# Values estimated by a neural network

We ran ML-HSE06 on FeTiSb2O8 (space group Cmmm, orthorhombic) and found that its ε_inf is 4.59.
We ran ML-HSE06 on Np3Se5Cl7 (space group P4_2/nmc, tetragonal) and found that its predicted energy gap is 1.90 eV.
We ran ML-r2SCAN on ordered FeTe0.5Se0.5S (space group Pmmm, orthorhombic) and found that its E_form is -0.23 eV/atom.
When the vanadium disulfide/1L platinum diselenide contact is calculated with ML-r2SCAN+rVV10, the work of adhesion W_adh for rigid separation is 0.31 J m-2.